Estimates, from a fitted model

# ML-estimated Young modulus [GPa]; ML-estimated thermal conductivity [W/(m K)]; ML-estimated bulk modulus B [GPa]; ML-estimated volume per atom [Å³]
HfCo$_2$Ge$_2$ is 200 25 170 14.4